All results below come from a machine-learned surrogate that estimates what the named method would give; none is a calculation or measurement. Some random noise has been added.

In this work, the pairing energy for neutral defects (positive means attraction) for a defect pair of the C interstitial and Sb incorporated on the Ge sublattice (C_{i}–Sb_{Ge}) in zinc-blende Si0.5Ge0.5 (ordered arrangement of the alloy atoms) at the ML-DFT-HSE06 level is about 1.36 eV.
The dopant segregation energy (positive if the dopant prefers the semiconductor interior to every interface site) obtained with ML-DFT-r2SCAN for an extra Sc atom between lattice sites at the boundary between SiGe(001) and a film of Yb$_{3}$Si$_{5}$ (remark: an idealized interface) is -1.2 eV.
The capture energy (drop in energy on adding one neutral interstitial to the neutral cluster) that ML-DFT-HSE06 assigns to a complex of one vacancy and three Te on adjoining lattice sites in germanium (Ge) after capturing an extra Mo atom between lattice sites is 1.8 eV.
Going by ML-DFT-r2SCAN, the relaxed work of separation for the Au(111)/wolframite-type MgWO$_{4}$(010) stack with 11.6 atoms/nm² of P between the layers (remark: not checked against measurements) should be 0.15 J m-2.
The bulk-to-interface transfer energy (dopant energy at the best interface site minus that in the semiconductor) that ML-DFT-r2SCAN assigns to the Sn_Ge substitutional defect at the boundary between Ge(001) and a film of ZrN (remark: an idealized interface) is -0.20 eV.
We consider a nearest-neighbor H_N–La_Al pair in AlN, for which the ML-DFT-HSE06 binding energy (positive if they attract) (between neutral defects) is 1.9 eV.
